Approximate values from a learned model for materials that may not exist

We ran ML-r2SCAN with HSE06's shift on a-La2O3-Y2O3-SiO2-B2O3 (26.1 mol% SiO2, 23.5 mol% Y2O3 and 6.1 mol% B2O3, balance La2O3) (remark: a learned potential made the glass; this method failed a lab check) and found that its predicted Tauc band gap is 5.48 eV.

When a-La2O3-SiO2 (34.7 mol% SiO2, balance La2O3) is calculated with ML-r2SCAN with HSE06's shift (remark: a learned potential made the glass; this method failed a lab check), the predicted Tauc band gap is 5.33 eV.

We ran ML-r2SCAN with HSE06's shift on a-Se0.8S0.2 (remark: a learned potential made the glass; this method failed a lab check) and found that its predicted Tauc band gap is 1.59 eV.

When amorphous Si68Ba20B12 oxynitride with 55% N is calculated with ML-r2SCAN with HSE06's shift (remark: a learned potential made the glass; this method failed a lab check), the predicted Tauc band gap is 4.63 eV.

We ran ML-r2SCAN with HSE06's shift on amorphous Sb21Ge15S59Te5 (remark: a learned potential made the glass; this method failed a lab check) and found that its predicted Tauc band gap is 1.96 eV.

We ran ML-r2SCAN with HSE06's shift on amorphous Ge66B21Si13 oxide (remark: a learned potential made the glass; this method failed a lab check) and found that its predicted Tauc band gap is 5.44 eV.

We ran ML-r2SCAN with HSE06's shift on a-Al2O3-HfO2-SrO-ZrO2 (28.4 mol% HfO2, 13.4 mol% SrO and 9 mol% ZrO2, balance Al2O3) (remark: a learned potential made the glass; this method failed a lab check) and found that its predicted Tauc band gap is 5.75 eV.

When a-Ti0.75W0.25O0.9N0.9 is calculated with ML-r2SCAN with HSE06's shift (remark: a learned potential made the glass; this method failed a lab check), the predicted Tauc band gap is 2.88 eV.

When a-Te41Si40Ge19 is calculated with ML-r2SCAN with HSE06's shift (remark: a learned potential made the glass; this method failed a lab check), the predicted Tauc band gap is 0.78 eV.

When a-Se47Te38P15 is calculated with ML-r2SCAN with HSE06's shift (remark: a learned potential made the glass; this method failed a lab check), the predicted Tauc band gap is 0.86 eV.

We ran ML-r2SCAN with HSE06's shift on a-B0.61Zr0.39O0.97N0.48 (remark: a learned potential made the glass; this method failed a lab check) and found that its predicted Tauc band gap is 3.89 eV.

When a-S57Si43 is calculated with ML-r2SCAN with HSE06's shift (remark: a learned potential made the glass; this method failed a lab check), the predicted Tauc band gap is 2.73 eV.

We ran ML-r2SCAN with HSE06's shift on a-Al0.64Ge0.36O0.67N0.67 (remark: a learned potential made the glass; this method failed a lab check) and found that its predicted Tauc band gap is 3.84 eV.

When amorphous Si74Zr26 oxide is calculated with ML-r2SCAN with HSE06's shift (remark: a learned potential made the glass; this method failed a lab check), the predicted Tauc band gap is 5.94 eV.

When amorphous Ge34Sb38Te28 is calculated with ML-r2SCAN with HSE06's shift (remark: a learned potential made the glass; this method failed a lab check), the predicted Tauc band gap is 0.27 eV.

We ran ML-r2SCAN with HSE06's shift on a-TiO2-Ta2O5-Bi2O3 (25.2 mol% Ta2O5 and 7.3 mol% Bi2O3, balance TiO2) (remark: a learned potential made the glass; this method failed a lab check) and found that its predicted Tauc band gap is 4.07 eV.

We ran ML-r2SCAN with HSE06's shift on a-Sb59Te41 (remark: a learned potential made the glass; this method failed a lab check) and found that its predicted Tauc band gap is 0.38 eV.

We ran ML-r2SCAN with HSE06's shift on a-HfO2-Al2O3-TiO2 (29.2 mol% TiO2 and 17 mol% Al2O3, balance HfO2) (remark: a learned potential made the glass; this method failed a lab check) and found that its predicted Tauc band gap is 4.31 eV.

When a-Y2O3-Al2O3 (36 mol% Al2O3, balance Y2O3) is calculated with ML-r2SCAN with HSE06's shift (remark: a learned potential made the glass; this method failed a lab check), the predicted Tauc band gap is 5.51 eV.

When a-SiO2-Al2O3-P2O5 (23.1 mol% Al2O3 and 5.1 mol% P2O5, balance SiO2) is calculated with ML-r2SCAN with HSE06's shift (remark: a learned potential made the glass; this method failed a lab check), the predicted Tauc band gap is 6.69 eV.

We ran ML-r2SCAN with HSE06's shift on a-Ge55S33In6Se6 (remark: a learned potential made the glass; this method failed a lab check) and found that its predicted Tauc band gap is 0.55 eV.

When a-Te59Ge27In8Se6 is calculated with ML-r2SCAN with HSE06's shift (remark: a learned potential made the glass; this method failed a lab check), the predicted Tauc band gap is 0.57 eV.

We ran ML-r2SCAN with HSE06's shift on a-Ta2O5-Nb2O5-HfO2-Al2O3 (30 mol% Nb2O5, 18.2 mol% HfO2 and 5.5 mol% Al2O3, balance Ta2O5) (remark: a learned potential made the glass; this method failed a lab check) and found that its predicted Tauc band gap is 4.40 eV.

We ran ML-r2SCAN with HSE06's shift on a-S44Te42Ge14 (remark: a learned potential made the glass; this method failed a lab check) and found that its predicted Tauc band gap is 0.91 eV.